Machine-learning estimates, not calculations

ML-estimated r2SCAN+rVV10 run on Nb-terminated NbB2(0001) covered by Ga(010) (remark: this method has passed no lab check, and failed one on pairs that react) finished: work of separation W_sep = 3.87 J/m2
ML-estimated r2SCAN+rVV10 run on TaB2(0001) on Si2N2O(110) (remark: this method failed a lab check: work of separation) finished: work of separation W_sep = 2.65 J/m2
ML-estimated r2SCAN+rVV10 run on Fm-3m TaC(100) on I4/mmm Mn2Au(001) finished: work of separation W_sep = 3.92 J/m2